A fitted model's guesses:

Within ML-r2SCAN with HSE06's shift, amorphous Si0.56Ba0.38La0.06O1.59 (remark: a learned potential made the glass; this method failed a lab check) is found to have a predicted E_g (Tauc) of 6.13 eV.

Within ML-r2SCAN with HSE06's shift, amorphous B0.41Al0.35La0.16Si0.08O1.54 (remark: a learned potential made the glass; this method failed a lab check) is found to have a predicted E_g (Tauc) of 6.63 eV.

amorphous Te0.46Sb0.41Ga0.13 was studied in ML-r2SCAN with HSE06's shift (remark: a learned potential made the glass; this method failed a lab check), where its predicted E_g (Tauc) equals 0.53 eV.

Within ML-r2SCAN with HSE06's shift, amorphous Hf68I16Si16 oxide (remark: a learned potential made the glass; this method failed a lab check) is found to have a predicted E_g (Tauc) of 4.57 eV.

amorphous Hf0.5La0.26Zr0.24O1.87 was studied in ML-r2SCAN with HSE06's shift (remark: a learned potential made the glass; this method failed a lab check), where its predicted E_g (Tauc) equals 5.34 eV.

amorphous Hf74Li20Ni6 oxide was studied in ML-r2SCAN with HSE06's shift (remark: a learned potential made the glass; this method failed a lab check), where its predicted E_g (Tauc) equals 5.10 eV.

Within ML-r2SCAN with HSE06's shift, amorphous silicon tantalum lanthanum oxynitride (Si0.72Ta0.16La0.12O0.335N1.123) (remark: a learned potential made the glass; this method failed a lab check) is found to have a predicted E_g (Tauc) of 3.61 eV.

Within ML-r2SCAN with HSE06's shift, amorphous Si46La21Al20Ta13 oxynitride with 50% N (remark: a learned potential made the glass; this method failed a lab check) is found to have a predicted E_g (Tauc) of 3.94 eV.

Within ML-r2SCAN with HSE06's shift, amorphous Y0.94Sr0.06Ox (remark: a learned potential made the glass; this method failed a lab check) is found to have a predicted E_g (Tauc) of 5.08 eV.

amorphous Ge7Ga3S74Se16 was studied in ML-r2SCAN with HSE06's shift (remark: a learned potential made the glass; this method failed a lab check), where its predicted E_g (Tauc) equals 2.11 eV.

Within ML-r2SCAN with HSE06's shift, amorphous Hf88Sb12 oxide (remark: a learned potential made the glass; this method failed a lab check) is found to have a predicted E_g (Tauc) of 4.79 eV.

Within ML-r2SCAN with HSE06's shift, amorphous Si46Mg46Ge8 oxide (remark: a learned potential made the glass; this method failed a lab check) is found to have a predicted E_g (Tauc) of 5.33 eV.